Every entry in this file is a machine-learned estimate of what the listed functional would return, not a calculated or measured result. Some random noise has been added.

In this work, the binding energy (positive if they attract) (between neutral defects) for a Sr–Au defect pair (Sr_Ge–Au_Si) in zinc-blende SiGe (an ordered alloy) at the ML-HSE06 level is about 1.73 eV.
The ML-r2SCAN number for the relaxed interfacial work of separation of the Au(111)/VC(001) boundary decorated with 9.3 atoms of sulfur per square nanometre (remark: not checked against measurements) is about 0.08 J m⁻².
For reference, the ML-r2SCAN segregation energy (minimum dopant energy over interface sites minus its energy within the semiconductor) for the silver interstitial at the junction of TiPt₈ and Si(110) (remark: an idealized interface) is -2.03 eV.
Next is a vacant site bordered by two In in substitutional positions in diamond-cubic germanium (Fd-3m, #227) with interstitial iron attached, where ML-HSE06 puts the trap binding energy (last interstitial only, all species neutral, positive if trapped) at 1.7 eV.
The ML-r2SCAN value of the dopant segregation energy (best interface site relative to the semiconductor interior, negative if the interface is preferred) for the In_Si substitutional defect sitting between the amorphous Hf₀.₆Mg₀.₄O₁.₆ film and the Si(001) surface (remark: an idealized interface; a learned potential made the glass) is -0.4 eV.
For the Ru(0001)/MgGa₂O₄(001) stack with 0.62 ML of sulfur between the layers (remark: not checked against measurements), the relaxed work of separation (cost per unit area of detaching the film, with the impurity on the more favourable face) expected from ML-r2SCAN is about 0.0 J m⁻².
